We used a machine-learned model to estimate what the named method would give for every value below; these are not calculations or measurements. Some random noise has been added.

Turning to NiAl(110) on W5Si3-type Mo5Si3(101) with a sheet density of 7.7e14 F atoms per cm² where the two meet (remark: not checked against measurements), the estimated r2SCAN work of separation (relaxed, with the impurity staying on whichever surface gives the lower energy) amounts to 0.8 J/m².
For a layer of Rh(111) on a substrate of HfO2(001) (tetragonal zirconia structure) with 1.0e15 atoms/cm² of H sandwiched between them (remark: this method failed a lab check: a work of adhesion's change between two substrates), the estimated r2SCAN+rVV10 work of adhesion (energy per area to part the interface into relaxed surfaces, leaving the impurity where the energy is lower) is 0.6 J/m2.
The estimated r2SCAN+rVV10 data give the relaxed film-substrate work of separation for WC-ended W2C(110) (ζ-Fe2N structure) coated with RuAl(110), with 2.5 F atoms per square nanometre at the boundary (remark: this method has passed no lab check, and failed one on pairs that react) as about 3.3 J/m².
Result for TaN-ended ε-Fe2N-type Ta2N(11-21) coated with Sc(0001), with B at a coverage of 1.09 ML at the boundary (remark: not checked against measurements), estimated r2SCAN level, relaxed interfacial work of separation: about 3.73 J/m2.
The entry for a film of W(110) on V-ended A15-type V3Si(001) with N at 0.75 monolayer coverage at the interface (remark: this method has passed no lab check, and failed one on pairs that react) records the estimated r2SCAN+rVV10 work of separation as about 4.19 J/m2.
According to estimated r2SCAN+rVV10, the interfacial work of separation (both surfaces relaxed, impurity retained by the one that binds it more strongly) for Al3Sc(111)/WSi-ended W5Si3(110) (W5Si3 structure) with B at a dose of 7.5e14 cm^-2 between film and substrate (remark: this method has passed no lab check, and failed one on pairs that react) equals 3.54 J/m².
Applied to Al3Sc(111) on NbB(010) (CrB structure) with 8.0 atoms/nm² of C where the two meet (remark: not checked against measurements), estimated r2SCAN gives the separation energy per unit area (after relaxation, impurity kept on the side that minimizes the energy) as 2.6 J/m².
For the relaxed work of separation for Al2O3(0001) (corundum structure) coated with Ir(001), with S at an areal density of 10.2 nm^-2 at the boundary (remark: this method failed a lab check: a work of adhesion's change between two substrates), the estimated r2SCAN+rVV10 value is 0.71 J/m².
The estimated r2SCAN+rVV10 number for the relaxed adhesion energy (work per area to split the interface, minimized over which surface keeps the impurity) of the Cr(110)/Ta2O5(111) (B-type pentoxide structure) boundary decorated with 1.3e15 atoms/cm² of H (remark: this method failed a lab check: a work of adhesion's change between two substrates) is 0.7 J/m².
In estimated r2SCAN+rVV10, the relaxed work of separation (impurity left on the energetically preferred surface) associated with the Ag(111)-on-Ta3N5(110) (pseudobrookite structure) interface carrying Zr impurities at 6.2e14 cm⁻² (remark: this method failed its lab check) is 2.1 J/m2.
The estimated r2SCAN result for the relaxed separation work (lower of the values for leaving the impurity on the film or on the substrate) of CoAl(110) on TiSi2(111) (C54 structure) with S at 0.44 monolayer coverage trapped beneath the film (remark: not checked against measurements) is 0.93 J/m².
With estimated r2SCAN+rVV10, the relaxed work of separation (impurity left on the energetically preferred surface) for the interface between CuPd(110) and RuO2(100) (rutile structure) containing a sheet density of 7.2e14 H atoms per cm² (remark: this method has passed no lab check, and failed one on pairs that react) is 1.4 J/m2.
The table lists the estimated r2SCAN+rVV10 impurity-modified work of separation for an overlayer of Ag(111) on VSi2(11-21) (C40 structure) with O at 0.43 monolayer coverage at the buried interface (remark: this method has passed no lab check, and failed one on pairs that react) as about 1.0 J/m².
